Machine-learned estimates follow: all values approximate what the named method would give, and none is a calculation or measurement. Some random noise has been added.

If you need the incremental binding energy (separate cluster and interstitial minus the combined complex, all neutral) for the vacancy-dopant cluster In2V in Ge (Fd-3m) with a single Ti interstitial attached, ML-HSE06 gives 2.3 eV.
We report the ML-HSE06 pair dissociation energy (energy needed to split the neutral pair into isolated neutral defects) for the first-neighbour pair formed by the Pt-on-Si substitution and the Hf_Si substitutional defect in SiGe as about 0.6 eV.
The pair binding energy for a complex of the Bi_Ge substitutional defect and Cu on the Si sublattice at nearest-neighbour separation in SiGe (F-43m) (remark: all defects neutral), according to ML-HSE06, is 1.88 eV.
For reference, the ML-HSE06 pairing energy (isolated neutral defects minus neutral pair, positive if bound) for a complex of P on the Si sublattice and the Y_Si substitutional defect at nearest-neighbour separation in SiGe is about 1.3 eV.
If ML-HSE06 is used for a pair of adjacent defects in SiGe comprising Al substituting for Si and N at a site normally held by Si, the resulting pair binding energy (neutral charge states, negative if unbound) is 1.1 eV.
